Compound	Space group	Theory	Estimated band gap [eV]
Lu2Zn2O5	C2/c	ML-HSE06	4.00